Estimates for ideal, clean interfaces

Formula & Functional & Remark & Work of separation (WoS) [J/m2] \\
\hline
orthorhombic Pd7Se4(010) on an orthorhombic Ca2SiO4(100) substrate & surrogate r2SCAN+rVV10 & this method failed a lab check: work of separation & 1.08 \\
cubic Ir3Ge7(100) on a tetragonal SmSF(001) substrate & surrogate r2SCAN+rVV10 & this method failed a lab check: work of separation & 0.99 \\
tetragonal Zr2Ni(110) on a hexagonal Ti2GaC(0001) substrate & surrogate r2SCAN+rVV10 & - & 3.88 \\
P42/mnm CoGa3(111) on P63mc PbI2(0001) [4H polytype] & surrogate r2SCAN+rVV10 & this method failed a lab check: work of separation & 0.38 \\
double perovskite Ca3WO6(10-1) on a cubic CsPbCl3(110) substrate & surrogate r2SCAN+rVV10 & - & 1.05 \\
P21212 Pd7Se4(010) on I-42d SiO2(110) & surrogate r2SCAN+rVV10 & this method failed a lab check: work of separation & 1.16 \\
cubic ScPt(110) on a rock-salt NdSb(100) substrate & surrogate r2SCAN+rVV10 & - & 1.52 \\
tetragonal YSi2(001) on a CsCl-type TbZn(100) substrate & surrogate r2SCAN+rVV10 & - & 2.76 \\
cubic LuRh2(100) on a monoclinic CuAl(001) substrate & surrogate r2SCAN+rVV10 & - & 3.72 \\
tetragonal Ba2ZnN2(001) on an antifluorite K2Te(111) substrate & surrogate r2SCAN+rVV10 & - & 0.37 \\
cubic Mo3Ge(100) on a cubic RuSi(110) substrate & surrogate r2SCAN+rVV10 & this method failed a lab check: work of separation & 4.26 \\
perovskite YCrO3(001) on a cubic InAs(110) substrate & surrogate r2SCAN+rVV10 & - & 0.82 \\